Approximate values from a learned model for real and hypothetical materials (not simulated directly).

Calculations on intermetallic Sr2IrRu (#11) with ML-r2SCAN yield an unscreened free-electron (Drude) plasma energy of 3.20 eV.